Neural-network predictions.

- a-Al2O3-GeO2-HfO2-La2O3 (35.4 mol% HfO2, 21.5 mol% Al2O3 and 5.1 mol% La2O3, balance GeO2): ML-r²SCAN+rVV10 (remark: a learned potential made the glass) formation energy per atom -2.94 eV atom⁻¹